Task: estimate the ML-r2SCAN meta-GGA result for Sn2CaSrO6 (Pmc21, #26).
Answer: largest piezoelectric shear constant d 2.50 pC/N